Learned estimates of DFT results for possibly hypothetical materials.

[ML-revTPSS] tetragonal TaW4Ru (P4mm): predicted band gap = 0.00 eV
[ML-r²SCAN] Na solute in Au at 550 K: free energy of segregation to grain boundaries = -0.24 eV
[ML-r²SCAN] tetragonal FeCoZn (I4mm): formation energy = -0.05 eV/atom
[ML-GGA-PBEsol] tetragonal Li2HgTe2 (P42/mcm): formation energy = -0.58 eV/atom
[ML-r²SCAN] tetragonal InAu6Zn2 (P42/mnm): plasma frequency = 6.80 eV
[ML-r²SCAN] rhombohedral Na3AlF6 (R3): formation energy = -3.41 eV/atom
[ML-DD-RSH-CAM] rhombohedral CuBe4O4F (R-3m), Si(O) center (remark: further charges may be stable): transition level above valence band (0/-1) = 3.51 eV
[ML-rev-vdW-DF2] triclinic (C2Cl4)5(C2ICl3) (P1): formation energy = -0.22 eV/atom
[ML-r²SCAN with HSE06 band edges] triclinic K6Mg6Mn2W3O20 (P-1), O(i) center (remark: further charges may be stable): transition level above valence band (0/-1) = 1.50 eV
[ML-r²SCAN with HSE06 band edges] YPt2 on ZnTe(001) (remark: this method failed a lab check): electron barrier = 0.92 eV
[ML-HSE06, on the structure from r²SCAN+U] Bi2MoGaO6 (Pc): electronic permittivity = 6.30
[ML-r²SCAN+rVV10] ZrSe2I2 (I4/m), (001) surface: surface energy = 0.17 J/m2